These calculated values have been blurred a little, so none is exact

Q: What does approximate r2SCAN give for the Mn interstitial carrying total charge +2 in ZnSe (zinc-blende, unpaired electrons: 5)?
A: The activation energy for migration (in all three dimensions) is 0.54 eV.

Task: estimate the approximate HSE06 result for diffusing Co interstitials [+3] in Y3Al5O12 (garnet, unpaired electrons: 4).
Answer: long-range migration barrier (in all three dimensions) 0.55 eV

Task: estimate the approximate r2SCAN result for interstitially diffusing Sn, q = +4 in ZrSiO4 (zircon-type) (remark: In r2SCAN a form with the displaced host atom further from the guest, or the host further rearranged, lies up to 0.6 eV below the lowest compact form).
Answer: migration energy (along [0 0 1]) 0.57 eV

Q: What does approximate HSE06 give for hafnium migration by the interstitial mechanism in AlAs (F-43m) (zinc-blende, charge +1, unpaired electrons: 3) (remark: If the spin changes on the way, to 1 unpaired electrons, the barrier in r2SCAN could be as low as 1.39 eV)?
A: The migration barrier (in all three dimensions) is 2.11 eV.

Task: estimate the approximate HSE06 result for diffusing Ti interstitials with charge +2 in LaAlO3 (rhombohedral) (remark: At the highest saddle the closed shell isn't the lowest electronic state; If the spin changes on the way, to 2 unpaired electrons, the barrier in r2SCAN could be as low as 0.64 eV; If the spin changes on the way, to 2 unpaired electrons, the barrier in HSE06 could be as low as 0.59 eV).
Answer: migration barrier (along [1 2 -1]) 1.57 eV

Q: What does approximate r2SCAN give for B on interstitial sites in the -1 charge state in AlN (P63mc) (wurtzite, unpaired electrons: 2) (remark: If the spin changes on the way, to 0 unpaired electrons, the barrier in r2SCAN could be as low as 0.70 eV; In HSE06 the form with 0 unpaired electrons is 0.08 eV lower, and its own barrier is 0.64 eV)?
A: The rate-limiting migration barrier (within the (0 0 1) plane) is 2.07 eV.

Q: What does approximate r2SCAN give for interstitial Fe atoms carrying total charge +2 in crystalline InGaZnO4, with Ga and Zn ordered in rows (unpaired electrons: 4)?
A: The diffusion barrier (along [0 1 0]) is 0.52 eV.

Task: estimate the approximate HSE06 result for interstitially diffusing Mn with charge +3 in GeO2 (rutile, unpaired electrons: 4).
Answer: diffusion barrier (along [0 0 1]) 0.79 eV

Q: What does approximate r2SCAN give for Mn_Ni + V_Ni complex in fcc Ni?
A: The energy barrier for diffusion (excluding formation) (in all three dimensions) is 1.04 eV.

Task: estimate the approximate r2SCAN result for Ag on interstitial sites in the +1 charge state in SiGe, ordered as zinc blende (the real alloy is random).
Answer: migration energy (in all three dimensions) 0.09 eV

Q: What does approximate r2SCAN meta-GGA give for vacancy-assisted diffusion of substitutional vanadium on Pt sites in fcc Pt (remark: In r2SCAN the guest polarises the host, so that the supercell has 14 Bohr magnetons at the lowest form, and 4 at the saddle)?
A: The Em (3D) is 1.55 eV.

Task: estimate the approximate r2SCAN result for Al on Ta moving with a neighbouring V_Ta in TaC (rock-salt) (remark: The lowest form has the vacancy as far from the guest as the definition allows, so they may repel, and be kept together only by the definition).
Answer: activation energy for migration (in all three dimensions) 4.8 eV

Q: What does approximate r2SCAN give for the interstitial Co atom [+1] in diamond (unpaired electrons: 2)?
A: The migration barrier (in all three dimensions) is 0.42 eV.

Task: estimate the approximate HSE06 result for the +1 state of interstitially diffusing Cr in litharge-type SnO (unpaired electrons: 3) (remark: If the spin changes on the way, to 5 unpaired electrons, the barrier in r2SCAN could be as low as 1.24 eV; If the spin changes on the way, to 5 unpaired electrons, the barrier in HSE06 could be as low as 1.06 eV).
Answer: migration barrier (within the (0 0 1) plane) 1.99 eV

Q: What does approximate r2SCAN give for the interstitial Ca atom in the +2 charge state in orthorhombic YF3?
A: The migration energy (along [0 1 0]) is 0.34 eV.

Task: estimate the approximate HSE06 result for interstitial Ru atoms, q = +2 in α-Al2O3 (remark: At the highest saddle the closed shell isn't the lowest electronic state).
Answer: kinetic barrier to long-range diffusion (along [0 0 1]) 4.65 eV

Task: estimate the approximate r2SCAN result for Al on the Y site paired with a Y vacancy, q = -3 in Y2O3 (bixbyite).
Answer: migration energy (in all three dimensions) 2.54 eV

Q: What does approximate r2SCAN give for the +3 state of Al_i in Cu2O (cuprite) (remark: r2SCAN's barrier changed by +0.39 eV from the smaller supercell to the larger, so it may not be converged in the cell's size; The lowest form's or the saddle's largest moves, in the smaller cell and then in HSE06, add up to over 0.8 Å, so HSE06's value is less sure)?
A: The migration barrier (in all three dimensions) is 1.11 eV.

Q: What does approximate r2SCAN give for Mg(Ga) diffusing via V(Ga) carrying total charge -4 in zinc-blende GaSb (remark: The guest and the vacancy have formal charges of one sign, so they may repel, and be kept together only by the definition; In r2SCAN a form with the empty site further from the guest, or the host further rearranged, lies up to 0.1 eV below the lowest compact form; The r2SCAN search in 128 sites also met a path whose top is at only about 1.6 eV)?
A: The long-range migration barrier (in all three dimensions) is 1.76 eV.

Task: estimate the approximate r2SCAN result for Si-site Al with an adjacent Si vacancy, q = 0 in Si (Fd-3m) (diamond-cubic, unpaired electrons: 1).
Answer: energy barrier for diffusion (excluding formation) (in all three dimensions) 1.29 eV

Q: What does approximate HSE06 give for Mg hopping via vacancies in BAs (F-43m) (zinc-blende, on B's site, paired with a vacancy of B, charge -4) (remark: The guest and the vacancy have formal charges of one sign, so they may repel, and be kept together only by the definition; The r2SCAN search in 216 sites also met a path whose top is at only about 3.3 eV; The program warned of excitonic_instability at the lowest form or on the highest hop, so an electronic state may not be the lowest; At the highest saddle the closed shell isn't the lowest electronic state; In r2SCAN a state with 2 unpaired electrons is lower at the lowest form or the saddle, and no path was calculated in it)?
A: The energy barrier for diffusion (excluding formation) (in all three dimensions) is 3.95 eV.

Q: What does approximate HSE06 give for the -2 state of Si_In with a neighbouring V_In in bixbyite In2O3?
A: The energy barrier for diffusion (excluding formation) (in all three dimensions) is 2.04 eV.

Q: What does approximate HSE06 give for interstitial Li diffusion in HfO2 (Pca21) (polar orthorhombic, charge +1)?
A: The rate-limiting migration barrier (along [0 0 1]) is 1.08 eV.

Task: estimate the approximate r2SCAN result for Sn interstitial, q = +2 in WSe2 (bulk 2H) (remark: r2SCAN's barrier changed by -0.26 eV from the smaller supercell to the larger, so it may not be converged in the cell's size).
Answer: migration enthalpy (within the (0 0 1) plane) 1.42 eV